These calculated values have been blurred a little, so none is exact.

The approximate r²SCAN+rVV10 with HSE06 band edges functional places the hole barrier from the lower sheet into the upper for a bilayer with tungsten disulfide on top of platinum ditelluride (remark: this method failed a lab check: barrier for holes) at about 0.97 eV.
If approximate r²SCAN+rVV10 with HSE06 band edges is used for a bilayer with tungsten sulfoselenide on top of gallium selenide (remark: this method failed a lab check: barrier for holes), the resulting hole barrier from the lower sheet into the upper is about -1.0 eV.
According to approximate r²SCAN+rVV10 with HSE06 band edges, the hole barrier from the lower sheet into the upper for a bilayer with bismuth oxychloride on top of SrFI (remark: this method failed a lab check: barrier for holes) equals about 0.6 eV.
The approximate r²SCAN+rVV10 with HSE06 band edges value of the hole barrier from the lower sheet into the upper for a bilayer with gallium germanium telluride on top of PtSeS (remark: this method failed a lab check: barrier for holes) is -1.0 eV.
Q: What is the approximate r²SCAN+rVV10 with HSE06 band edges hole barrier from the lower sheet into the upper for a bilayer with MoSeTe on top of BiClTe (remark: this method failed a lab check: barrier for holes)? A: about -0.87 eV.
In approximate r²SCAN+rVV10 with HSE06 band edges, the hole barrier from the lower sheet into the upper associated with a bilayer with calcium hydroxide on top of bismuth telluride (remark: this method failed a lab check: barrier for holes) is about 0.36 eV.
System: a bilayer with SiH on top of hafnium nitride bromide (remark: this method failed a lab check: barrier for holes); functional: approximate r²SCAN+rVV10 with HSE06 band edges; hole barrier from the lower sheet into the upper: about -1.5 eV.
The approximate r²SCAN+rVV10 with HSE06 band edges value of the hole barrier from the lower sheet into the upper for CaI2 on WSe2 (remark: this method failed a lab check: barrier for holes) is 1.97 eV.
As for PtS2 on BiBrTe (remark: this method failed a lab check: barrier for holes), the hole barrier from the lower sheet into the upper with approximate r²SCAN+rVV10 with HSE06 band edges comes out at 1.5 eV.
Result for a bilayer with platinum diselenide on top of SnSb2Te4 (remark: this method failed a lab check: barrier for holes), approximate r²SCAN+rVV10 with HSE06 band edges level, hole barrier from the lower sheet into the upper: about 1.0 eV.
Our approximate r²SCAN+rVV10 with HSE06 band edges estimate of the hole barrier from the lower sheet into the upper for PtTeSe on MoSTe (remark: unreliable, as it has next to no gap; this method failed a lab check: barrier for holes) is about 1.0 eV.
For the hole barrier from the lower sheet into the upper for a bilayer with gallium selenide on top of PbFI (remark: this method failed a lab check: barrier for holes), the approximate r²SCAN+rVV10 with HSE06 band edges value is -0.5 eV.
